Surrogate-model predictions for real and hypothetical materials:

Crystal	Symmetry	Method	Product of electrical resistivity ρ and carrier mean free path λ [×10⁻¹⁶ Ω m²]
Cr3YBa2	P4/mmm	ML-r²SCAN	33.5
GaIn5Al6	Cmmm	ML-r²SCAN	7.4
Pd3Ir3Mg4La6Ca8	Pm	ML-r²SCAN	33.1
HfSb2 (hafnium diantimonide)	Pm-3m	ML-r²SCAN	34.3
Zr6IrPd5	Immm	ML-r²SCAN	11.7
Nb2AlSr3O9	P-3m1	ML-r²SCAN	28.4
CoTi5	Cmmm	ML-r²SCAN	17.5
Mn2Y3C6	P63/m	ML-r²SCAN	34.6
GaSnZn2Rh4	P4/mmm	ML-r²SCAN	20.0
Fe2NiZn	Cmmm	ML-r²SCAN	9.0
AuNi4Tm	F-43m	ML-r²SCAN	13.7
Co4Zr3Y	R-3m	ML-r²SCAN	17.6
Sn4PtCo	R-3m	ML-r²SCAN	18.4
Y6Pt2In	Immm	ML-r²SCAN	39.5
Be3Pd2RhY3	P-62m	ML-r²SCAN	16.1
Zn6Sr5Ba	Immm	ML-r²SCAN	17.9
Sr2RhIr3Sb4	P-4m2	ML-r²SCAN	19.4
WTa3B4	Pm	ML-r²SCAN	12.8
Sr5Y10Cd3Cu9	P-4m2	ML-r²SCAN	28.6
Fe9CoBa	P63/mmc	ML-r²SCAN	16.5
TlAu	Pm-3m	ML-r²SCAN	10.1
Ni2CrZn13V3	Pmm2	ML-r²SCAN	27.7
Nb18Zr12Ge3Sb5Te2	Pm-3	ML-r²SCAN	17.5
Zn6InNi2	C2/m	ML-r²SCAN	11.7